ML estimates for known or invented materials.

When ordered Cs₀.₅Na₀.₅Cl [Cmcm] is calculated with ML-hybrid DFT (HSE06), the estimated band gap is 6.18 eV.
We ran ML-DFT (r2SCAN) on a PdIn/indium arsenide (110) Schottky junction and found that its interfacial energy σ is 0.76 J/m^2.
We ran ML-hybrid DFT (HSE06) on the (110) SrMnSO₆ surface [Pnnm] (from the bulk band edges) and found that its IP is 7.54 eV.
When GdCo₂Ga [Pmma] is calculated with ML-DFT (r2SCAN), the estimated band gap is 0.00 eV.
We ran ML-DFT (r2SCAN) on a single Ti ↔ Sr site swap in Sr₃Ti₂O₇ [Cmcm] (charge: 0) and found that its energy required to interchange two atoms on nearby lattice sites is 4.51 eV.
When Li₁₂Ge₃PdN₈ [Pmn2₁] is calculated with ML-DFT (r2SCAN), the shear elastic modulus is 66 GPa.
We ran ML-revTPSS on Ta₃AlC [Cmcm] and found that its estimated band gap is 0.00 eV.
When a dilute V solute in Au [Fm-3m] is calculated with ML-DFT (r2SCAN), the solution energy relative to the elemental solute is -0.27 eV.
We ran ML-RPBE on the (001) Hf₃Na₄ surface [I4/mmm] and found that its DFT (RPBE) adsorption energy for O* is -1.13 eV.
When F incorporated on the O sublattice in indium(III) arsenate (InAsO₄) [P2₁/c] is calculated with ML-hybrid DFT (HSE06) (remark: further charges may be stable), the transition level ε(+/0) measured from the VBM is 3.32 eV.
When zinc (0001) bonded to β-YF3-type yttrium fluoride (010) is calculated with ML-r²SCAN+rVV10 with HSE06 band edges, the barrier height Φ_Bn is 3.57 eV.
We ran ML-DFT (r2SCAN) on VFe₂Co₂W [P4̄3m] and found that its estimated band gap is 0.00 eV.